Machine-learning estimates for known or invented materials (not first-principles results):

formula  space group  case  functional  remark  result
rhombohedral HfLa<sub>3</sub>K<sub>3</sub>S<sub>8</sub>  R-3m  -  ML-HSE  -  predicted band gap 3.1 eV
triclinic ordered GeSe<sub>0.875</sub>S<sub>0.125</sub>  P-1  N replacing S (N<sub>S</sub>)  ML-HSE  further charges may be stable  transition level above valence band (0/-1) 0.1 eV
orthorhombic SrLiFr<sub>2</sub>Br<sub>5</sub>  Cmc2<sub>1</sub>  -  ML-HSE  -  predicted band gap 5.2 eV
hexagonal Ga<sub>3</sub>NiSr<sub>3</sub>Ge<sub>2</sub>  P-62m  -  ML-r²SCAN  -  plasma frequency 3.2 eV
crystalline Ta3AlN4 on amorphous ZrO2  -  -  ML-r²SCAN  a learned potential made the glass; this method failed a lab check  effective work function 3.9 eV
two-layer SnBr<sub>2</sub>  -  -  ML-r2SCAN+rVV10  this method failed a lab check  work of separation 0.21 J/m²
CaGe<sub>0.25</sub>Ti<sub>0.75</sub>O<sub>3</sub>–Pb<sub>0.5</sub>Sr<sub>0.5</sub>TiO<sub>3</sub> heterointerface on PbTiO<sub>3</sub>(001)  -  -  an ML model of a dielectric-dependent hybrid + spin-orbit coupling  this method failed a lab check  hole barrier from the first layer into the second -1.2 eV
metallic rhodium (Rh)  -  dilute Ge solute  ML-r²SCAN  -  heat of solution from its element -0.8 eV
monazite-structured lanthanum phosphate (001)/platinum(001) interface  -  -  ML-r2SCAN+rVV10 with HSE06 band edges  -  electron barrier 4.2 eV
rhombohedral PrLi<sub>3</sub>S<sub>3</sub>  R-3  vacant S site (Va<sub>S</sub>)  ML-DD-RSH-CAM  further charges may be stable; 4f levels left out  transition level above valence band (0/-1) 4.3 eV
orthorhombic CuAgP<sub>2</sub>O<sub>6</sub>  Pbcm  -  ML-HSE  -  predicted band gap 3.4 eV
hexagonal Ru<sub>2</sub>NiMg<sub>3</sub>O<sub>9</sub>  P6<sub>3</sub>/mmc  -  ML-r2SCAN+U  -  predicted band gap 1.0 eV
TiSi-terminated Mn5Si3-structured pentatitanium trisilicide (0001)/gold(001) interface  -  -  ML-r2SCAN+rVV10  this method failed a lab check  work of separation 3.1 J/m²
trigonal Mg<sub>4</sub>Bi<sub>2</sub>O<sub>9</sub>  P-3c1  H at an interstitial site (H<sub>i</sub>)  ML-DD-RSH-CAM  further charges may be stable  transition level above valence band (+1/0) 3.6 eV
tetragonal Sn<sub>2</sub>RhMgY  P4/nmm  -  ML-r²SCAN  -  predicted band gap 0.0 eV
cubic Au<sub>2</sub>Ti<sub>6</sub>ON(221) slab  Fm-3m  -  ML-r²SCAN  -  work function 3.7 eV
Sr3Pb3O2F10  Cm  -  ML-HSE  -  predicted band gap 3.6 eV
trigonal ordered ZnTe<sub>0.5</sub>Se<sub>0.5</sub>  P3m1  O replacing Se (O<sub>Se</sub>), Δμ at the growth limit of lowest defect ΔH<sub>f</sub>  ML-r2SCAN+rVV10 with HSE06 band edges  further charges may be stable  formation energy with Fermi level in mid gap 1.3 eV
orthorhombic Sc<sub>2</sub>Ge(211) slab  Pnma  -  ML-r2SCAN+rVV10  -  work function 3.6 eV
I-42d MgGeP2(100) on P-3m1 CaMg2N2(0001)  -  -  ML-r2SCAN+rVV10 with HSE06 band edges  -  valence offset (film less substrate) 0.3 eV
amorphous Hf41Zr35Mo19Ti5 oxide  -  -  ML-r²SCAN  a learned potential made the glass  static dielectric constant 20
orthorhombic rhodium orthophosphate (RhPO<sub>4</sub>)  Cmcm  vacant O site (Va<sub>O</sub>), Δμ at the growth limit of lowest defect ΔH<sub>f</sub>  ML-r2SCAN with HSE06 band edges  further charges may be stable  formation energy with Fermi level in mid gap 1.6 eV
orthorhombic TiSO<sub>4</sub>  Cmcm  -  ML-r2SCAN+U  -  shear modulus 49 GPa
In<sub>0.25</sub>Al<sub>0.75</sub>As<sub>0.3125</sub>P<sub>0.6875</sub>–In<sub>0.5</sub>Ga<sub>0.5</sub>As<sub>0.5625</sub>P<sub>0.4375</sub> heterointerface on InP(001)  -  -  ML-HSE06 + spin-orbit coupling  this method failed a lab check  hole barrier from the first layer into the second -0.3 eV
monoclinic NiTi<sub>34</sub>Ta<sub>2</sub>S<sub>40</sub>  C2  -  ML-r²SCAN  -  shear modulus 81 GPa
tetragonal Pd<sub>3</sub>Mo<sub>15</sub>Al<sub>2</sub>NbSc  I-4m2  -  ML-r²SCAN  -  bulk modulus 225 GPa
trigonal TiWBeO<sub>6</sub>  P312  -  ML-DD-r2SCANH with spin-orbit coupling  -  predicted band gap 3.9 eV
orthorhombic AlInP<sub>2</sub>Se<sub>8</sub>  P222  -  ML-r2SCAN+rVV10  -  predicted band gap 1.9 eV
Ni15Au4Ga  P-3m1  -  ML-r²SCAN  -  shear modulus 70 GPa
tetragonal Cu<sub>2</sub>Pt(101) slab  I4<sub>1</sub>/amd  -  ML-r2SCAN+rVV10  -  surface energy 2.2 J/m²
MgIn3Te6I7  Fddd  at 300 K  ML-r2SCAN+rVV10  -  isotopically pure lattice thermal conductivity 0.4 W/(m K)
monoclinic TaBaNa<sub>5</sub>P<sub>4</sub>  Cc  vacant Na site (Va<sub>Na</sub>), Δμ at the growth limit of lowest defect ΔH<sub>f</sub>  ML-r2SCAN+rVV10 with HSE06 band edges  further charges may be stable  formation energy with Fermi level in mid gap 0.7 eV